amorphous SiO$_{2}$/HfO$_{2}$ with a mixed-oxide dipole layer (75% Gd, 25% Lu) was studied in ML-r2SCAN (remark: a learned potential made the glass; this method failed a lab check; the HfO2 is largely crystalline), where its Vth change equals -0.39 V.

amorphous SiO$_{2}$/HfO$_{2}$ with a mixed-oxide dipole layer (50% Tb, 50% Y) was studied in ML-r2SCAN (remark: a learned potential made the glass; this method failed a lab check; the HfO2 is largely crystalline), where its Vth change equals -0.41 V.

amorphous SiO$_{2}$/HfO$_{2}$ with a mixed-oxide dipole layer (50% Th, 50% Ta) was studied in ML-r2SCAN (remark: a learned potential made the glass; this method failed a lab check; the HfO2 is largely crystalline), where its Vth change equals -0.25 V.

amorphous SiO$_{2}$/HfO$_{2}$ with a mixed-oxide dipole layer (75% Mg, 25% Tc) was studied in ML-r2SCAN (remark: a learned potential made the glass; this method failed a lab check; the HfO2 is largely crystalline), where its Vth change equals -0.33 V.

Within ML-r2SCAN, amorphous SiO$_{2}$/HfO$_{2}$ with a mixed-oxide dipole layer (75% Ga, 25% P) (remark: a learned potential made the glass; this method failed a lab check; the HfO2 is largely crystalline) is found to have a Vth change of 0.00 V.

Within ML-r2SCAN, amorphous SiO$_{2}$/HfO$_{2}$ with a mixed-oxide dipole layer (50% Be, 50% W) (remark: a learned potential made the glass; this method failed a lab check; the HfO2 is largely crystalline) is found to have a Vth change of 0.01 V.

amorphous SiO$_{2}$/HfO$_{2}$ with a mixed-oxide dipole layer (50% Ag, 50% Th) was studied in ML-r2SCAN (remark: a learned potential made the glass; this method failed a lab check; the HfO2 is largely crystalline), where its Vth change equals -0.76 V.

Within ML-r2SCAN, amorphous SiO2/HfO2 with an oxide layer of 50% Ga and 50% Tm (remark: a learned potential made the glass; this method failed a lab check; the HfO2 is largely crystalline) is found to have a Vth change of -0.08 V.

Within ML-r2SCAN, amorphous SiO$_{2}$/HfO$_{2}$ with a mixed-oxide dipole layer (50% Lu, 50% B) (remark: a learned potential made the glass; this method failed a lab check; the HfO2 is largely crystalline) is found to have a Vth change of -0.18 V.

Within ML-r2SCAN, amorphous SiO$_{2}$/HfO$_{2}$ with a mixed-oxide dipole layer (50% Ce, 50% Sr) (remark: a learned potential made the glass; this method failed a lab check; the HfO2 is largely crystalline) is found to have a Vth change of -0.73 V.

Within ML-r2SCAN, amorphous SiO2/HfO2 with an oxide layer of 75% Ra and 25% Al (remark: a learned potential made the glass; this method failed a lab check; the HfO2 is largely crystalline) is found to have a Vth change of -0.88 V.

amorphous SiO$_{2}$/HfO$_{2}$ with a mixed-oxide dipole layer (75% Ce, 25% Zr) was studied in ML-r2SCAN (remark: a learned potential made the glass; this method failed a lab check; the HfO2 is largely crystalline), where its Vth change equals -0.44 V.

amorphous SiO2/HfO2 with an oxide layer of Th, at 10.9×10¹⁴ cations/cm² was studied in ML-r2SCAN (remark: a learned potential made the glass; this method failed a lab check; the HfO2 is largely crystalline), where its Vth change equals -0.41 V.

Within ML-r2SCAN, amorphous SiO$_{2}$/HfO$_{2}$ with a mixed-oxide dipole layer (50% La, 50% Pa) (remark: a learned potential made the glass; this method failed a lab check; the HfO2 is largely crystalline) is found to have a Vth change of -0.35 V.

amorphous SiO$_{2}$/HfO$_{2}$ with a mixed-oxide dipole layer (75% Nb, 25% Y) was studied in ML-r2SCAN (remark: a learned potential made the glass; this method failed a lab check; the HfO2 is largely crystalline), where its Vth change equals -0.18 V.

amorphous SiO$_{2}$/HfO$_{2}$ with a mixed-oxide dipole layer (75% Ba, 25% Tb) was studied in ML-r2SCAN (remark: a learned potential made the glass; this method failed a lab check; the HfO2 is largely crystalline), where its Vth change equals -1.16 V.

amorphous SiO$_{2}$/HfO$_{2}$ with a mixed-oxide dipole layer (75% Ho, 25% Lu) was studied in ML-r2SCAN (remark: a learned potential made the glass; this method failed a lab check; the HfO2 is largely crystalline), where its Vth change equals -0.31 V.

Within ML-r2SCAN, amorphous SiO$_{2}$/HfO$_{2}$ with a mixed-oxide dipole layer (75% Be, 25% B) (remark: a learned potential made the glass; this method failed a lab check; the HfO2 is largely crystalline) is found to have a Vth change of 0.08 V.

amorphous SiO$_{2}$/HfO$_{2}$ with a mixed-oxide dipole layer (75% La, 25% V) was studied in ML-r2SCAN (remark: a learned potential made the glass; this method failed a lab check; the HfO2 is largely crystalline), where its Vth change equals -0.50 V.

amorphous SiO2/HfO2 with an oxide layer of 50% Po and 50% Mg was studied in ML-r2SCAN (remark: a learned potential made the glass; this method failed a lab check; the HfO2 is largely crystalline), where its Vth change equals -0.71 V.

amorphous SiO$_{2}$/HfO$_{2}$ with a mixed-oxide dipole layer (50% In, 50% W) was studied in ML-r2SCAN (remark: a learned potential made the glass; this method failed a lab check; the HfO2 is largely crystalline), where its Vth change equals -0.20 V.

NbO_x-inserted amorphous SiO$_{2}$/HfO$_{2}$ was studied in ML-r2SCAN (remark: a learned potential made the glass; this method failed a lab check; the HfO2 is largely crystalline), where its Vth change equals -0.24 V.

amorphous SiO$_{2}$/HfO$_{2}$ with a mixed-oxide dipole layer (50% In, 50% Ti) was studied in ML-r2SCAN (remark: a learned potential made the glass; this method failed a lab check; the HfO2 is largely crystalline), where its Vth change equals -0.09 V.

amorphous SiO$_{2}$/HfO$_{2}$ with a mixed-oxide dipole layer (75% P, 25% Ta) was studied in ML-r2SCAN (remark: a learned potential made the glass; this method failed a lab check; the HfO2 is largely crystalline), where its Vth change equals -0.52 V.

amorphous SiO$_{2}$/HfO$_{2}$ with a mixed-oxide dipole layer (75% Cs, 25% La) was studied in ML-r2SCAN (remark: a learned potential made the glass; this method failed a lab check; the HfO2 is largely crystalline), where its Vth change equals -1.87 V.

Within ML-r2SCAN, amorphous SiO2/HfO2 with an oxide layer of 75% Al and 25% B (remark: a learned potential made the glass; this method failed a lab check; the HfO2 is largely crystalline) is found to have a Vth change of 0.14 V.

Within ML-r2SCAN, amorphous SiO$_{2}$/HfO$_{2}$ with a mixed-oxide dipole layer (75% Ta, 25% Tc) (remark: a learned potential made the glass; this method failed a lab check; the HfO2 is largely crystalline) is found to have a Vth change of -0.32 V.

Within ML-r2SCAN, amorphous SiO2/HfO2 with an oxide layer of 50% Be and 50% Na (remark: a learned potential made the glass; this method failed a lab check; the HfO2 is largely crystalline) is found to have a Vth change of -0.87 V.

an amorphous SiO$_{2}$/HfO$_{2}$ stack with a layer of gadolinium oxide at a cation areal density of 10.9×10¹⁴ cm⁻² was studied in ML-r2SCAN (remark: a learned potential made the glass; this method failed a lab check; the HfO2 is largely crystalline), where its Vth change equals -0.45 V.

amorphous SiO$_{2}$/HfO$_{2}$ with a mixed-oxide dipole layer (50% Au, 50% Sr) was studied in ML-r2SCAN (remark: a learned potential made the glass; this method failed a lab check; the HfO2 is largely crystalline), where its Vth change equals -0.99 V.

amorphous SiO$_{2}$/HfO$_{2}$ with a mixed-oxide dipole layer (50% Mg, 50% Eu) was studied in ML-r2SCAN (remark: a learned potential made the glass; this method failed a lab check; the HfO2 is largely crystalline), where its Vth change equals -0.38 V.

Within ML-r2SCAN, a-SiO$_{2}$/(Nd,La)O$_{x}$/a-HfO$_{2}$ (interlayer with Nd:La = 50:50 and 3.6×10¹⁴ cations cm⁻²) (remark: a learned potential made the glass; this method failed a lab check; the HfO2 is largely crystalline) is found to have a Vth change of -0.62 V.